A fitted model's guesses for real and hypothetical materials:

* rhombohedral F$_{6}$HgRb$_{4}$ (#167): ML-HSE06 estimated minimum vertical gap between the valence and conduction bands 5.29 eV
* tetragonal EuFO$_{4}$Rh$_{2}$ (#123): ML-r2SCAN log-log slope of magnetic moment versus volume 0.08